amorphous Mo58Y25Ti17 by ML-r2SCAN meta-GGA (remark: a learned potential made the glass) → mass density (ρ) 7.18 g/cm^3
amorphous Te<sub>0.59</sub>S<sub>0.37</sub>Ag<sub>0.04</sub> by ML-r2SCAN+rVV10 (remark: a learned potential made the glass) → mass density (ρ) 4.92 g/cm^3
amorphous Sr<sub>0.65</sub>Ti<sub>0.35</sub>O<sub>1.35</sub> by ML-r2SCAN+rVV10 (remark: a learned potential made the glass) → mass density (ρ) 4.23 g/cm^3
amorphous Al<sub>0.49</sub>Ga<sub>0.4</sub>Ti<sub>0.11</sub>O<sub>1.56</sub> by ML-r2SCAN+rVV10 (remark: a learned potential made the glass) → mass density (ρ) 4.05 g/cm^3
amorphous Hf47Al35Li18 oxynitride with 14% N by ML-r2SCAN+rVV10 (remark: a learned potential made the glass) → mass density (ρ) 6.76 g/cm^3
amorphous Si<sub>0.44</sub>Bi<sub>0.36</sub>Al<sub>0.2</sub>O<sub>1.72</sub> by ML-r2SCAN+rVV10 (remark: a learned potential made the glass) → mass density (ρ) 5.05 g/cm^3
amorphous aluminum hafnium oxynitride (Al<sub>0.62</sub>Hf<sub>0.38</sub>O<sub>1.188</sub>N<sub>0.335</sub>) by ML-r2SCAN+rVV10 (remark: a learned potential made the glass) → mass density (ρ) 6.15 g/cm^3
amorphous Al57Sc36Si7 oxide by ML-r2SCAN+rVV10 (remark: a learned potential made the glass) → mass density (ρ) 3.33 g/cm^3
amorphous Ti<sub>0.56</sub>Ge<sub>0.3</sub>Ga<sub>0.07</sub>B<sub>0.07</sub>O<sub>1.93</sub> by ML-r2SCAN+rVV10 (remark: a learned potential made the glass) → mass density (ρ) 3.89 g/cm^3
amorphous Ni57Al29Zr8B6 oxide by ML-r2SCAN+rVV10 (remark: a learned potential made the glass) → mass density (ρ) 4.55 g/cm^3
amorphous Ge<sub>0.52</sub>Te<sub>0.34</sub>Ga<sub>0.14</sub> by ML-r2SCAN+rVV10 (remark: a learned potential made the glass) → mass density (ρ) 5.39 g/cm^3
amorphous Ge31Te35Si25Se9 by ML-r2SCAN+rVV10 (remark: a learned potential made the glass) → mass density (ρ) 4.63 g/cm^3
amorphous Hf77Al23 oxynitride with 47% N by ML-r2SCAN+rVV10 (remark: a learned potential made the glass) → mass density (ρ) 8.86 g/cm^3
amorphous Ga<sub>0.55</sub>Si<sub>0.45</sub>O<sub>1.72</sub> by ML-r2SCAN+rVV10 (remark: a learned potential made the glass) → mass density (ρ) 3.56 g/cm^3
amorphous Sb<sub>0.33</sub>As<sub>0.3</sub>Te<sub>0.28</sub>Se<sub>0.09</sub> by ML-r2SCAN+rVV10 (remark: a learned potential made the glass) → mass density (ρ) 5.62 g/cm^3
amorphous Sb24Te34S21Ge21 by ML-r2SCAN+rVV10 (remark: a learned potential made the glass) → mass density (ρ) 5.07 g/cm^3
amorphous Co<sub>0.48</sub>B<sub>0.23</sub>P<sub>0.17</sub>Mo<sub>0.12</sub> by ML-r2SCAN meta-GGA (remark: a learned potential made the glass) → mass density (ρ) 7.71 g/cm^3
amorphous Zr43Ti51Si6 by ML-r2SCAN meta-GGA (remark: a learned potential made the glass) → mass density (ρ) 5.52 g/cm^3
amorphous W<sub>0.69</sub>N<sub>0.17</sub>Zr<sub>0.14</sub> by ML-r2SCAN meta-GGA (remark: a learned potential made the glass) → mass density (ρ) 15.21 g/cm^3
amorphous Bi45As5Se29Te21 by ML-r2SCAN+rVV10 (remark: a learned potential made the glass) → mass density (ρ) 6.75 g/cm^3
amorphous Se<sub>0.68</sub>Ge<sub>0.19</sub>Te<sub>0.13</sub> by ML-r2SCAN+rVV10 (remark: a learned potential made the glass) → mass density (ρ) 4.41 g/cm^3
amorphous P<sub>0.71</sub>Hf<sub>0.16</sub>La<sub>0.13</sub>O<sub>2.29</sub> by ML-r2SCAN+rVV10 (remark: a learned potential made the glass) → mass density (ρ) 3.79 g/cm^3
amorphous Ti59Ba41 oxynitride with 50% N by ML-r2SCAN+rVV10 (remark: a learned potential made the glass) → mass density (ρ) 4.67 g/cm^3
amorphous Si69P27Co4 oxide by ML-r2SCAN+rVV10 (remark: a learned potential made the glass) → mass density (ρ) 2.37 g/cm^3